Estimated by a model fitted to DFT

estimated HSE06 gives B on In's site next to Y on Zn's site in InGaZnO4 (space group P2/m) (an ordered alloy) a pair binding energy (positive if bound) for Fermi energy at the conduction band edge of 0.41 eV.
ML-predicted HSE06 gives Ba on Si's site next to C on N's site in β-Si3N4 (space group P63/m) a pair binding energy (positive if bound) for Fermi energy at mid-gap of 0.19 eV.
ML-estimated HSE06 gives the Ba-Te pair (Ba_Ge–Te_Ge) in germanium-I a pair binding energy (positive if bound) for Fermi energy at the conduction band edge of 1.58 eV.
estimated HSE06 gives the Se-Mn pair (Se_N–Mn_i) in cubic boron nitride a pair binding energy (positive if bound) for Fermi energy at the conduction band edge of 1.55 eV.